| compound | symmetry | theory | effective mass of electrons [m_0] |
|---|---|---|---|
| Mg2CdS3 | Cmc21 | ML-r2SCAN+rVV10, without spin-orbit coupling, over all directions | 0.264 |
| HfZr2VAg4F20 | P-1 | ML-r2SCAN meta-GGA | 26.2 |
| BaCu14O8 | C2/c | ML-r2SCAN+U | 1.84 |
| CsNaSbCl6 | P312 | ML-r2SCAN+rVV10 | 4.4 |
| K2Au2N2S6 | Cc | ML-r2SCAN+rVV10 | 1.03 |
| RbY(SeO3)2 | P-6m2 | ML-r2SCAN meta-GGA | 1.57 |
| ZrMo3O8 | P-3m1 | ML-r2SCAN meta-GGA | 2.14 |
| Tm2O2(CN2) | P-3m1 | ML-r2SCAN meta-GGA | 0.73 |
| C2H4Cl2O2 | Pc | ML-r2SCAN+rVV10 | 4.0 |
| Fr2GeS3 | P-1 | ML-r2SCAN+rVV10 | 1.19 |
| Sr2CaMgV2O11 | Fd-3m | ML-HSE06 with spin-orbit coupling where it matters, over all directions | 3.4 |
| Cr3Fe5TeW3O24 | P21/c | ML-r2SCAN+U | 9.8 |
| Cs2ThSeI2O4 | P21/m | ML-r2SCAN meta-GGA | 4.5 |
| SrCl | P42/n | ML-r2SCAN+rVV10 | 0.70 |
| C12H13F3I2O5 | P1 | ML-r2SCAN+rVV10 | 7.0 |
| C15H18FeLiN | P-1 | ML-r2SCAN+rVV10 | 10.4 |